Provenance: each value below was estimated by a machine-learned model emulating the named method, and none was calculated or measured. Some random noise has been added.

The short answer is that the ML-estimated HSE06 neutral-pair binding energy (positive when the pair is more stable than its separate neutral parts) for a defect pair in orthorhombic Si2N2O with one Sb atom in place of a host O atom next to an extra Mn atom between lattice sites is 3.7 eV.
As for one Au atom in an interstitial position adjacent to Na occupying one B site in bulk hexagonal BN, the pair dissociation energy (energy needed to split the neutral pair into isolated neutral defects) with ML-estimated HSE06 comes out at 3.8 eV.
Turning to TiN(001) on NaCl(001) (rock salt structure) with 3.9e14 C atoms per square centimetre trapped beneath the film (remark: not checked against measurements), the ML-estimated r2SCAN impurity-modified work of separation amounts to about 0.2 J/m².
We consider a vacancy with four In on neighbouring lattice sites in germanium, for which the ML-estimated HSE06 full dissociation energy (cost of separating the cluster into a vacancy and individual dopants, all neutral) is about 4.1 eV.
Next is Pd2Si(0001) (Fe2P structure) covered first with C at 11.8 atoms per nm² and then with Bi(0001) (remark: this method has passed no lab check, and failed one on pairs that react), where ML-estimated r2SCAN+rVV10 puts the relaxed film-substrate work of separation at about 0.63 J/m².
In this work, the pair binding energy (neutral charge states, negative if unbound) for Ti at an interstitial site paired with interstitial Sc at nearest-neighbour distance in silicon at the ML-estimated HSE06 level is 1.01 eV.
Evaluating the trap binding energy (last interstitial only, all species neutral, positive if trapped) for a monovacancy with four As substituted in its first shell in germanium after capturing the Mn interstitial with ML-estimated HSE06 gives 2.5 eV.
System: the Fe_i defect directly beside B on the La sublattice in hexagonal La2O3; functional: ML-estimated HSE06; defect binding energy (pair and separate parts all uncharged, positive means bound): 2.2 eV.
